Estimates for ideal, clean interfaces

| crystal | method | remark | result |
|---|---|---|---|
| Cmcm ScSi(111) on I4/m Ta4N5(100) | ML-estimated r2SCAN+rVV10 | - | work of interfacial separation 2.3 J m-2 |
| Y2C(0001)/HfS3(001) | ML-estimated r2SCAN+rVV10 | this method failed a lab check: work of separation | work of interfacial separation 2.8 J m-2 |
| Fd-3m LaRh2(111) on Im-3m Ta(111) | ML-estimated r2SCAN+rVV10 | - | work of interfacial separation 3.8 J m-2 |
| MgB2(10-10)/NiSi(111) | ML-estimated r2SCAN+rVV10 | - | work of interfacial separation 3.8 J m-2 |
| Pm-3m TmAu(111) on I4/mmm MoSi2(101) | ML-estimated r2SCAN+rVV10 | - | work of interfacial separation 3.1 J m-2 |
| Gd2BiO2(001)/Nb3Te4(10-10) | ML-estimated r2SCAN+rVV10 | - | work of interfacial separation 1.7 J m-2 |
| CuAl2(110)/SrN6(001) | ML-estimated r2SCAN+rVV10 | this method failed a lab check: work of separation | work of interfacial separation 0.7 J m-2 |
| Be(0001)/YB6(111) interface | ML-estimated r2SCAN+rVV10 | this method has passed no lab check, and failed one on pairs that react | work of separation (WoS) 2.4 J m-2 |
| YGa2(0001)/NiTe2(0001) | ML-estimated r2SCAN+rVV10 | - | work of interfacial separation 2.1 J m-2 |
| P4/mmm FePt(001) on P-3m1 MgI2(0001) | ML-estimated r2SCAN+rVV10 | this method failed a lab check: work of separation | work of interfacial separation 0.3 J m-2 |
| Ti3InN(111)/Ta2N(0001) | ML-estimated r2SCAN+rVV10 | - | work of interfacial separation 5.1 J m-2 |
| Pm-3m NiAl(110) on P-1 Mg2V2O7(001) | ML-estimated r2SCAN+rVV10 | this method failed a lab check: work of separation | work of interfacial separation 0.9 J m-2 |
| RuGa2(001)/LaCuOSe(101) | ML-estimated r2SCAN+rVV10 | - | work of interfacial separation 1.4 J m-2 |
| Pm-3m TbMg(110) on I41md NbP(103) | ML-estimated r2SCAN+rVV10 | - | work of interfacial separation 2.6 J m-2 |
| Os(0001)/quartz-type SiO2(0001) interface | ML-estimated r2SCAN+rVV10 | this method failed a lab check: a work of adhesion's change between two substrates | work of separation (WoS) 0.4 J m-2 |
| Mo2N(001)/ScNi2(100) | ML-estimated r2SCAN+rVV10 | - | work of interfacial separation 3.3 J m-2 |
| GaGeTe(0001)/Mg3Sb2(0001) | ML-estimated r2SCAN+rVV10 | - | work of interfacial separation 0.3 J m-2 |
| ThO2(110)/CdF2(110) | ML-estimated r2SCAN+rVV10 | - | work of interfacial separation 2.2 J m-2 |
| TmTl(111)/ScSe(100) | ML-estimated r2SCAN+rVV10 | - | work of interfacial separation 1.2 J m-2 |
| P-6m2 TaN(10-10) on Pm-3m SrTl(111) | ML-estimated r2SCAN+rVV10 | - | work of interfacial separation 1.4 J m-2 |
| FeCo(110)/TaO2(100) | ML-estimated r2SCAN+rVV10 | - | work of interfacial separation 2.1 J m-2 |
| I4/m Ti4O5(100) on P63/mmc RhTe(10-11) | ML-estimated r2SCAN+rVV10 | - | work of interfacial separation 2.6 J m-2 |
| SrCuAs(10-10)/cubic CdS(110) | ML-estimated r2SCAN+rVV10 | - | work of interfacial separation 0.9 J m-2 |
| Hf(0001)/Li2SiO3(100) interface | ML-estimated r2SCAN+rVV10 | this method failed a lab check: a work of adhesion's change between two substrates | work of separation (WoS) 1 J m-2 |
| Zr5Ge3(10-10)/SrTiN2(001) | ML-estimated r2SCAN+rVV10 | this method failed a lab check: work of separation | work of interfacial separation 1.8 J m-2 |
| BaBiO3(10-1)/Te(10-10) | ML-estimated r2SCAN+rVV10 | - | work of interfacial separation 0.7 J m-2 |
| YPd3(111)/TbAs(100) | ML-estimated r2SCAN+rVV10 | - | work of interfacial separation 2.1 J m-2 |
| Os(10-11)/Mo2C(010) | ML-estimated r2SCAN+rVV10 | - | work of interfacial separation 5.5 J m-2 |
| Fm-3m Ni(110) on F-43m ZnTe(110) | ML-estimated r2SCAN+rVV10 | this method failed a lab check: work of separation | work of interfacial separation 2.2 J m-2 |
| I4/mcm W2B(101) on P4/nmm LaSF(101) | ML-estimated r2SCAN+rVV10 | this method failed a lab check: work of separation | work of interfacial separation 1.6 J m-2 |
| Ta(110)/SiO2(101) (I-42d) | ML-estimated r2SCAN+rVV10 | this method failed a lab check: work of separation | work of interfacial separation 2.7 J m-2 |
| Ti2O(0001)/Li(111) | ML-estimated r2SCAN+rVV10 | - | work of interfacial separation 3.3 J m-2 |